Estimates, from a fitted model

# ML-estimated band gap [eV]; ML-estimated volume per atom [Å³]; ML-estimated energy of formation [eV/atom]; ML-estimated highest phonon frequency [cm^-1]; ML-estimated Debye θ [K]
SnAs7TlS13 1.8 24.0 -0.25 417 201
SnIn11Li2Na3Se21 2.0 27.8 -0.80 302 181
TlTiK2F7 4.3 16.98 -3.14 614 234
SeO 3.1 18.76 -0.55 676 189
HZnN 3.1 11.40 -0.26 2537 400
K2Zn3Ge1.94Si0.06Se8 2.3 27.0 -0.81 345 196
Ho0.85Hf0.15I3 2.8 41.1 -1.49 180 119
ZrBr4 3.7 33.3 -1.58 287 127
RbPbBr0.5Cl2.5 [Pnma] 3.1 31.8 -1.60 199 144
Mn2TeMoO7 3.0 14.06 -1.82 898 310
RhHoO3 perovskite 1.8 11.29 -2.51 646 421
Cu0.87Ca0.13O 1.2 11.50 -1.08 611 363
Ca2.91Sr0.09Sb2 1.3 31.4 -1.14 225 241
YAlO2.85S0.15 6.3 10.83 -3.69 744 659
Cd0.9991V0.0009Se 1.8 28.1 -0.74 191 180
Nb2EuRb2Se11 1.2 29.1 -0.98 318 155
Pb6Nb6Ca2Cl4O29 3.4 15.43 -1.93 948 278
CsPbI0.9Br2.1 2.2 40.7 -1.31 131 115
NaIn0.99Zn0.01Te2O6 4.1 14.77 -1.49 747 286
AuSCl7 2.8 27.3 -0.33 590 121
K1.94Cs0.06Mo2Se2O11 3.3 15.62 -1.70 982 273
YbNaP2S7 2.1 22.9 -0.96 595 231
Ga1.85Al0.15O3 5.1 10.43 -2.34 787 569
CuIn2TlSe4 1.1 26.8 -0.53 221 181